These notes report only estimates from a machine-learned model of what the named methods would give, not calculations or measurements. Some random noise has been added.

According to surrogate r2SCAN, the bulk-to-interface segregation energy for substitutional Mg in the interfacial region of W/Si(001) (remark: an idealized interface) equals -2.2 eV.
[surrogate r2SCAN] The best-site segregation energy for Ga on a host lattice site at the interface between V3Ge and SiGe(110) (remark: an idealized interface) is -0.29 eV.
For the segregation energy (final minus initial energy as the dopant leaves the semiconductor interior for the best interface site) of Se at a site normally held by Si at the boundary between SiGe(110) and a film of Nb3Ge (remark: an idealized interface), surrogate r2SCAN yields -2.0 eV.
In the case of N substituting for Si in the interfacial region of ErBi/Si(110) (remark: an idealized interface), the segregation energy (final minus initial energy as the dopant leaves the semiconductor interior for the best interface site) from surrogate r2SCAN is about -2.9 eV.
With exchange and correlation described by surrogate r2SCAN, the bulk-to-interface segregation energy for substitutional B on the Ge site at an interface site in the La (fcc)/Ge(111) stack (remark: an idealized interface) is -0.7 eV.
The surrogate r2SCAN functional places the best-site segregation energy (interface minus semiconductor interior) for Hf (hcp) on Si(110) with substitutional N on the Si site at the interface (remark: an idealized interface) at -2.90 eV.
Density functional theory with surrogate r2SCAN puts the best-site segregation energy for the F_i defect at the interface between HfGe and SiGe(001) (remark: an idealized interface) at -1.39 eV.
For the Ta_i defect in the interfacial region of Ni3Ge/Ge(110) (remark: an idealized interface), the surrogate r2SCAN interface segregation energy is about -3.0 eV.
The surrogate r2SCAN result for the segregation energy per dopant atom of YPt3 on Ge(111) with an extra N atom between lattice sites at the interface (remark: an idealized interface) is about -2.0 eV.
Result for N substituting for Ge at the boundary between Ge(110) and a film of Ru2Si (remark: an idealized interface), surrogate r2SCAN level, dopant segregation energy (positive if the dopant prefers the semiconductor interior to every interface site): -1.77 eV.
According to surrogate r2SCAN, the dopant segregation energy (positive if the dopant prefers the semiconductor interior to every interface site) for the Sc_i defect at the buried interface of Zr2Si-covered Ge(111) (remark: an idealized interface) equals -2.43 eV.
